Estimates from a network trained on simulations for possibly hypothetical materials

With ML-r2SCAN+rVV10, we obtain for Cs2Cd9TcI20Br in P-1 an estimated band gap of 1.18 eV. Calculations on the (11-20) face of As2BiCs3GeSn in R3m, #160 with ML-r2SCAN yield an ionization potential of 2.54 eV.